KBaNpO₄ (No. 107)
functional: ML-hybrid DFT (HSE06)
predicted bandgap: 2.76 eV

Mg₁₁Hg₄GeTe₁₆ (No. 1)
functional: ML-HSEsol
predicted bandgap: 1.45 eV

C₉H₇TiO₃ (No. 2)
functional: ML-hybrid DFT (HSE06)
predicted bandgap: 3.02 eV

Mg4BaSe5 (P-1)
functional: ML-G0W0 with spin-orbit coupling
predicted bandgap: 3.49 eV

C₁₄H₁₃NO₅ (No. 2)
functional: ML-hybrid DFT (HSE06)
predicted bandgap: 3.21 eV

Sr₂PdSn₂O₈ (No. 12)
functional: ML-hybrid DFT (HSE06)
predicted bandgap: 3.50 eV

Ba₂CdIrTe₆ (No. 225)
functional: ML-hybrid DFT (HSE06)
predicted bandgap: 0.00 eV

K₂Li₂ThS₄ (No. 12)
functional: ML-hybrid DFT (HSE06)
predicted bandgap: 3.52 eV

MgRuSe₄ (No. 14)
functional: ML-hybrid DFT (HSE06)
predicted bandgap: 1.29 eV

Ca4Cd6InAs7 (P2/c)
functional: ML-hybrid DFT (HSE06)
predicted bandgap: 0.91 eV

KSr₂Nb₃O₁₀ (No. 123)
functional: ML-hybrid DFT (HSE06)
predicted bandgap: 2.90 eV

ZrTeNi (No. 166)
functional: ML-G0W0 with spin-orbit coupling
predicted bandgap: 0.19 eV

NaYW₂O₈ (No. 11)
functional: ML-hybrid DFT (HSE06)
predicted bandgap: 5.14 eV

Cs₂KScSb₂ (No. 72)
functional: ML-hybrid DFT (HSE06)
predicted bandgap: 1.67 eV

Ni₃TiSe₂S₂ (No. 35)
functional: ML-G0W0 with spin-orbit coupling
predicted bandgap: 0.82 eV

Ca₂Si₃O₈ (No. 12)
functional: ML-hybrid DFT (HSE06)
predicted bandgap: 6.50 eV